Learned estimates of DFT results for materials that may not exist.

Crystal, Symmetry, Theory, Hole eff. mass [m₀]
rhombohedral Li6Sr2PbO6, #148, ML-r2SCAN, 3.5
triclinic MnV3GaO10, #2, ML-r2SCAN+U, 9.9
monoclinic Rb2(SH)I, #11, ML-r2SCAN+rVV10, 4.3
monoclinic K3HfS3, #12, ML-r2SCAN+rVV10, 1.53
monoclinic K2Ba2TeO6, #12, ML-r2SCAN, 5.1
ZnGa2SiAs4, P-42m, ML-r2SCAN+rVV10, 0.34
trigonal ZnS2O6Cl2, #147, ML-r2SCAN+rVV10, 4.6
orthorhombic Li2AgZnF8, #65, ML-r2SCAN, 4.2